Learned estimates of DFT results for possibly hypothetical materials

| compound | theory | remark | Schottky barrier to the valence band [eV] |
|---|---|---|---|
| Ca₅Si₃/F-terminated diamond(111) contact | ML-r2SCAN with HSE06 band edges | this method failed a lab check | 4.49 |